Values estimated by a neural network for known or invented materials (not calculations).

[ML-r²SCAN] KAcONH in R3m, No. 160: estimated E_gap = 2.41 eV